a crystalline Al$_3$Ru gate on Al$_2$O$_3$, with 2 O/nm² at the interface was studied in ML-r2SCAN (remark: a learned potential made the glass), where its unrelaxed interfacial separation energy per unit area equals 2.41 J/m2. a TaIr gate on SiO$_2$ was studied in ML-r2SCAN (remark: a learned potential made the glass), where its unrelaxed interfacial separation energy per unit area equals 1.82 J/m2. a crystalline RuW gate on Al$_2$O$_3$ was studied in ML-r2SCAN (remark: a learned potential made the glass), where its unrelaxed interfacial separation energy per unit area equals 2.39 J/m2. a crystalline Ru$_3$TaN$_4$ gate on Al$_2$O$_3$ was studied in ML-r2SCAN (remark: a learned potential made the glass), where its unrelaxed interfacial separation energy per unit area equals 1.50 J/m2. an InTi gate on Al$_2$O$_3$, with 4.5 O/nm² at the interface was studied in ML-r2SCAN (remark: a learned potential made the glass), where its unrelaxed interfacial separation energy per unit area equals 2.22 J/m2. Within ML-r2SCAN, a Sn$_3$Tc gate on HfO$_2$, with 2 O/nm² at the interface (remark: a learned potential made the glass) is found to have an unrelaxed interfacial separation energy per unit area of 1.30 J/m2. Within ML-r2SCAN, crystalline MoScN2 on amorphous Al2O3 with 7 O/nm² between them (remark: a learned potential made the glass) is found to have an unrelaxed interfacial separation energy per unit area of 2.98 J/m2. a FeMg gate on ZrO$_2$ was studied in ML-r2SCAN (remark: a learned potential made the glass), where its unrelaxed interfacial separation energy per unit area equals 1.96 J/m2.